- La2Zr2O7(110) [Fd-3m]/Na2PtO2(001) [Immm] interface: ML-r²SCAN+rVV10 with HSE06 band edges valence-band edge of La2Zr2O7 above that of Na2PtO2 -2.25 eV
- AlN(10-10) [P6_3mc]/Ge(111) [Fd-3m] interface: ML-r²SCAN+rVV10 with HSE06 band edges valence-band edge of AlN above that of Ge -2.97 eV
- P42/mnm GeO2(110) on P42/mnm CoF2(100), fit 3: ML-r²SCAN+rVV10 with HSE06 band edges valence-band edge of GeO2 above that of CoF2 -0.54 eV
- SnF4(001) [I4/mmm]/Cu2HgSiTe4(001) [I-42m] interface: ML-r²SCAN+rVV10 with HSE06 band edges valence-band edge of SnF4 above that of Cu2HgSiTe4 -5.34 eV
- CaTiO3(010) [Pnma]/Th2N2Te(103) [I4/mmm] interface: ML-r²SCAN+rVV10 with HSE06 band edges valence-band edge of CaTiO3 above that of Th2N2Te -2.88 eV
- InN(10-10) [P6_3mc]/MgNb2O6(100) [Pbcn] interface: ML-r²SCAN+rVV10 with HSE06 band edges valence-band edge of InN above that of MgNb2O6 2.46 eV
- ZnSnAs2(100) [I-42d]/ZnAl2O4(100) [Fd-3m] interface, fit 2: ML-r²SCAN+rVV10 with HSE06 band edges valence-band edge of ZnSnAs2 above that of ZnAl2O4 3.48 eV
- Y3TaO7(010) [C222_1]/GaN(110) [F-43m] interface: ML-r²SCAN+rVV10 with HSE06 band edges valence-band edge of Y3TaO7 above that of GaN -0.27 eV
- PbSe(100) [Fm-3m]/LaOCl(001) [P4/nmm] interface: ML-r²SCAN+rVV10 with HSE06 band edges valence-band edge of PbSe above that of LaOCl 3.38 eV
- InAs(110) [F-43m]/NbO2(100) [I4_1/a] interface: ML-r²SCAN+rVV10 with HSE06 band edges valence-band edge of InAs above that of NbO2 0.30 eV
- P21/m ZrS3(001) on F-43m TbNiSb(100): ML-r²SCAN+rVV10 with HSE06 band edges (remark: 4f levels left out) valence-band edge of ZrS3 above that of TbNiSb -1.51 eV
- As2Te3(100) [C2/m]/Ge(111) [Fd-3m] interface: ML-r²SCAN+rVV10 with HSE06 band edges valence-band edge of As2Te3 above that of Ge -0.42 eV
- Pmn21 Ag3PSe4(010) on P63/mmc WSe2(0001): ML-r²SCAN+rVV10 with HSE06 band edges valence-band edge of Ag3PSe4 above that of WSe2 -0.57 eV
- Nb2O5(100) [C2/c]/GaAs(110) [F-43m] interface: ML-r²SCAN+rVV10 with HSE06 band edges valence-band edge of Nb2O5 above that of GaAs -3.44 eV
- MoO3(100) [Pnma]/HfZrO4(001) [P-1] [baddeleyite (001)] interface: ML-r²SCAN+rVV10 with HSE06 band edges valence-band edge of MoO3 above that of HfZrO4 -1.58 eV
- Pbca ZnAs(010) on F-43m ZnTe(100): ML-r²SCAN+rVV10 with HSE06 band edges valence-band edge of ZnAs above that of ZnTe 0.32 eV
- Pnma Sr2Si(100) on P-3m1 La2O2S(0001): ML-r²SCAN+rVV10 with HSE06 band edges valence-band edge of Sr2Si above that of La2O2S 3.03 eV
- RbNdSe2(0001) [R-3m]/Si(110) [Fd-3m] interface: ML-r²SCAN+rVV10 with HSE06 band edges (remark: 4f levels left out) valence-band edge of RbNdSe2 above that of Si 0.28 eV
- Fm-3m CdF2(111) on Fm-3m Ar(111): ML-r²SCAN+rVV10 with HSE06 band edges valence-band edge of CdF2 above that of Ar 1.55 eV
- ScNbO4(010) [P2/c]/SiO2(001) [P4_12_12] interface: ML-r²SCAN+rVV10 with HSE06 band edges valence-band edge of ScNbO4 above that of SiO2 0.25 eV
- Cs2O(0001) [R-3m]/Ta3N5(001) [Cmcm] interface: ML-r²SCAN+rVV10 with HSE06 band edges valence-band edge of Cs2O above that of Ta3N5 1.53 eV
- PtF4(100) [Fdd2]/CdO(100) [Fm-3m] interface, fit 2: ML-r²SCAN+rVV10 with HSE06 band edges valence-band edge of PtF4 above that of CdO -1.19 eV
- CaS(100) [Fm-3m]/NaHF2(01-12) [R-3m] interface: ML-r²SCAN+rVV10 with HSE06 band edges valence-band edge of CaS above that of NaHF2 5.43 eV
- 4H SiC(11-20)/Ta3N5(001) [Cmcm] interface: ML-r²SCAN+rVV10 with HSE06 band edges valence-band edge of SiC above that of Ta3N5 0.94 eV
- P-4m2 AlInAs2(112) [zincblende (110)] on R-3c InF3(01-12): ML-r²SCAN+rVV10 with HSE06 band edges valence-band edge of AlInAs2 above that of InF3 5.44 eV
- AlSb(100) [F-43m]/CuGaSe2(101) [I-42d] interface: ML-r²SCAN+rVV10 with HSE06 band edges valence-band edge of AlSb above that of CuGaSe2 0.48 eV
- Nd2S3(101) [Pnma]/Sr3As4(010) [Fdd2] interface: ML-r²SCAN+rVV10 with HSE06 band edges (remark: 4f levels left out) valence-band edge of Nd2S3 above that of Sr3As4 -1.01 eV
- Fm-3m Li2O(111) on Pbca HfO2(010): ML-r²SCAN+rVV10 with HSE06 band edges valence-band edge of Li2O above that of HfO2 0.77 eV
- Pb2OClF(001) [Cmme]/Ge(110) [Fd-3m] interface, fit 2: ML-r²SCAN+rVV10 with HSE06 band edges valence-band edge of Pb2OClF above that of Ge -2.95 eV
- R-3m LaCuO2(01-12) on P63/mmc InGaO3(0001): ML-r²SCAN+rVV10 with HSE06 band edges valence-band edge of LaCuO2 above that of InGaO3 1.97 eV
- LiH(100) [Fm-3m]/ZrO2(100) [P4_2/nmc] interface, fit 2: ML-r²SCAN+rVV10 with HSE06 band edges valence-band edge of LiH above that of ZrO2 1.72 eV
- P63mc InN(0001)A on Immm Na2PtO2(001): ML-r²SCAN+rVV10 with HSE06 band edges valence-band edge of InN above that of Na2PtO2 0.40 eV